Estimated by a model fitted to DFT

{"formula": "4H-SiC", "sg": "P6_3mc", "case": "chlorine–iron complex (Cl_{C}–Fe_{i})", "xc": "estimated HSE", "binding energy (positive if they attract) (between neutral defects) [eV]": 1.04}